## SrTcN₃(0 0 1) (space group C2/c), from the bulk band edges
ML-DFT-r2SCAN results
valence band maximum below the vacuum level: 5.65 eV

## Cs₂Pu(OH)₆(0001) (space group R3̄), from the bulk band edges
ML-DFT-r2SCAN results
valence band maximum below the vacuum level: 3.85 eV

## ordered Mg₀.₂Cd₀.₈O(101̄1) (space group R3̄m), from the bulk band edges
ML-DFT-HSE06 results
valence band maximum below the vacuum level: 6.12 eV

## Na6Pa3Se3BrO20 (space group P21212), (010) surface, from the bulk band edges
ML-DFT-r2SCAN results
valence band maximum below the vacuum level: 5.87 eV

## CsInBr₄(1 1 1) (space group Pnma), from the bulk band edges
ML-DFT-HSE06 results
valence band maximum below the vacuum level: 7.58 eV

## AsRhO₃(1 0 1) (space group Cc), from the bulk band edges
ML-DFT-HSE06 results
valence band maximum below the vacuum level: 6.41 eV

## Hg₂ZnTeS₂(1 1 0) (space group Cmc2₁), from the bulk band edges
ML-DFT-HSE06 results
valence band maximum below the vacuum level: 5.79 eV

## SrTe (space group P63mc), (10-10) surface, from the bulk band edges
ML-DFT-r2SCAN results
valence band maximum below the vacuum level: 4.97 eV

## AlMoO₄(0 1 0) (space group Cmmm), from the bulk band edges
ML-DFT-HSE06 results
valence band maximum below the vacuum level: 7.06 eV

## palladium(II) disulfate(1 0 0) (space group P2₁/c), from the bulk band edges
ML-DFT-HSE06 results
valence band maximum below the vacuum level: 9.06 eV

## Mn₃FeS₄(1 0 0) (space group Pmn2₁), from the bulk band edges
ML-DFT-HSE06 results
valence band maximum below the vacuum level: 6.34 eV

## lanthanum orthoantimonate(2 4 1̄) (space group C2/c), from the bulk band edges
ML-DFT-HSE06 results
valence band maximum below the vacuum level: 7.85 eV

## MnIn₂Zr₂S₆(3 1 1̄) (space group C2/m), from the bulk band edges
ML-r2SCAN+rVV10 results
valence band maximum below the vacuum level: 4.60 eV

## CsAgScCl5 (space group C2/c), (101) surface, from the bulk band edges
ML-r2SCAN+rVV10 results
valence band maximum below the vacuum level: 6.48 eV

## cadmium diphosphide(1 1 0) (space group I4₁22), from the bulk band edges
ML-DFT-HSE06 results
valence band maximum below the vacuum level: 4.59 eV

## ordered Sn₀.₇₅Ge₀.₂₅PO₄(1 1 2̄) (space group P2₁), from the bulk band edges
ML-DFT-r2SCAN results
valence band maximum below the vacuum level: 7.36 eV

## AgNd₃SnS₇(112̄0) (space group P6₃), from the bulk band edges
ML-DFT-r2SCAN results
remark: 4f levels left out
valence band maximum below the vacuum level: 4.73 eV

## Sr₂Cu₂HfSe₅(1 0 1̄) (space group C2/m), from the bulk band edges
ML-DFT-HSE06 results
valence band maximum below the vacuum level: 5.14 eV

## InNbO4 (space group P2/c), (11-1) surface, from the bulk band edges
ML-DFT-HSE06 results
valence band maximum below the vacuum level: 8.36 eV

## ZnBe₃WN₄(0001) (space group R3m), from the bulk band edges
ML-DFT-r2SCAN results
valence band maximum below the vacuum level: 3.78 eV

## ZrVO2Cl2 (space group Pmm2), (010) surface, from the bulk band edges
ML-r2SCAN+U results
valence band maximum below the vacuum level: 5.14 eV

## Li₂MgO₂(1 0 0) (space group Iba2), from the bulk band edges
ML-DFT-HSE06 results
valence band maximum below the vacuum level: 5.92 eV

## KVF₄·2H₂O(1 1 0) (space group C2/c), from the bulk band edges
ML-r2SCAN+U results
valence band maximum below the vacuum level: 4.95 eV

## ordered InBr₀.₂₅Cl₀.₇₅(2 1 0) (space group Pmn2₁), from the bulk band edges
ML-r2SCAN+rVV10 results
valence band maximum below the vacuum level: 4.87 eV